compound	space group	method	result
Y₄MgZnIn₂	R3̄m	ML-r²SCAN	ω_p 2.6 eV
Mn₁₂Si₂GeAs₃N₆	R3m	ML-r²SCAN	ω_p 1.9 eV
Zr3Fe8Ge	R3m	ML-r²SCAN	ω_p 2.3 eV
S₂MgTlSb₂	Ibam	ML-r2SCAN+rVV10	ω_p 2.9 eV
ZrRhAg	P6₃/mmc	ML-r²SCAN	ω_p 4.3 eV
Ni3Al2Si	P4/mmm	ML-r²SCAN	ω_p 6.3 eV
V₆PtSn	Pm3̄	ML-r²SCAN	ω_p 1.9 eV
Cu₄In₃	R3̄	ML-r2SCAN, from the Fermi surface	directionally averaged Drude plasma energy 6.8 eV
TiVB	P3m1	ML-r²SCAN	ω_p 3.1 eV
BaIrAs	P2₁3	ML-r2SCAN+rVV10	ω_p 2.3 eV
Zr₃Pt	I4̄2m	ML-r²SCAN	ω_p 1.9 eV
SrCa₄Au₂	P2₁/m	ML-r²SCAN	ω_p 2.6 eV
Ni₂Sb₁₂P₄Pd₂Ru₃	C2/m	ML-r2SCAN+rVV10	ω_p 2.1 eV
Zr₄TaAlIrW₄	Pmmn	ML-r²SCAN	ω_p 3.5 eV
ordered Al₂.₇₅Ga₂.₂₅Pt	Cmmm	ML-r²SCAN	ω_p 4.7 eV
La₂Pd₇W₁₂	P6̄	ML-r²SCAN	ω_p 2.8 eV
La8MgGa2	Immm	ML-r²SCAN	ω_p 2.4 eV
Sc₅Ir₆Sn	Immm	ML-r²SCAN	ω_p 3.3 eV
MgCuIn₂	Cmcm	ML-r²SCAN	ω_p 6.2 eV
Zr₃Al₂Cu₂Sn₅Ir₄	P4/mmm	ML-r²SCAN	ω_p 3.1 eV
Hf₂CoTe₂IrS₆	P2₁/c	ML-r²SCAN	ω_p 1.5 eV
ZrPtAl2	P-1	ML-r²SCAN	ω_p 2.9 eV
Li6TiTe2Pd13	P4/mmm	ML-r²SCAN	ω_p 3.2 eV
Ta₄Ni₂Pt₃	I4/mmm	ML-r²SCAN	ω_p 4.2 eV
InGaS	P4/nmm	ML-r²SCAN	ω_p 4.4 eV
Ag₂Pd₃O₈	C2/m	ML-r²SCAN	ω_p 1.1 eV
Hf₃Pd₂AgIn₃	P6̄2m	ML-r²SCAN	ω_p 2.7 eV
BaSrCuGe	R3m	ML-r²SCAN	ω_p 2.4 eV
YMg₂Al₂	Cm	ML-r²SCAN	ω_p 3.6 eV
SrGaSn₃	C2/m	ML-r²SCAN	ω_p 4.3 eV
Sc4Os2N	I4/mmm	ML-r²SCAN	ω_p 3.1 eV
Tm₅ScN₄	P3̄m1	ML-r²SCAN	ω_p 2.9 eV